Estimates for ideal, clean interfaces

## R-3c LaCuO3(01-12) on Im-3m Ir3Ge7(100)
estimated r2SCAN+rVV10 results
ideal work of separation (W_sep): 3.2 J/m^2